# Predictions of a model fitted to DFT for materials that may not exist

Compound  Method  φBn [eV]
Co(0001)/cubic perovskite-type KTaO3(110)  ML-r²SCAN+rVV10 with HSE06 band edges  -0.26
Os(0001) on TiO2(101) (anatase structure)  ML-r²SCAN+rVV10 with HSE06 band edges  0.32